Estimates from a network trained on simulations (not first-principles results):

1. amorphous Si<sub>28.6</sub>Sr<sub>7.1</sub>O<sub>64.3</sub>: an ML model of a learned potential mass per unit volume 2.7 g/cm^3
2. amorphous GeSiTeSe (atomic ratio Ge:Si:Te:Se = 39:33:21:7): an ML model of a learned potential mass per unit volume 4.5 g/cm^3
3. amorphous GeSbTeSe (atomic ratio Ge:Sb:Te:Se = 18:13:37:32): an ML model of a learned potential mass per unit volume 5.0 g/cm^3
4. amorphous GeTeSe (atomic ratio Ge:Te:Se = 5:13:82): an ML model of a learned potential mass per unit volume 4.3 g/cm^3
5. amorphous Ga12Sb12Se69Te7: an ML model of a learned potential mass per unit volume 4.8 g/cm^3
6. amorphous GaAlGeS (atomic ratio Ga:Al:Ge:S = 17:14:31:38): an ML model of a learned potential mass per unit volume 3.6 g/cm^3
7. amorphous Si<sub>15.9</sub>Mg<sub>15.1</sub>Sc<sub>8.8</sub>O<sub>60.2</sub>: an ML model of a learned potential mass per unit volume 2.9 g/cm^3
8. amorphous As93Sr7 oxide: an ML model of a learned potential mass per unit volume 3.6 g/cm^3